Estimates for ideal, clean interfaces

| Compound | Method | Remark | Work of separation [J/m²] |
|---|---|---|---|
| Al(001)/rock salt-structured CaO(001) interface | ML-r2SCAN+rVV10 | this method failed a lab check: a work of adhesion's change between two substrates | 0.8 |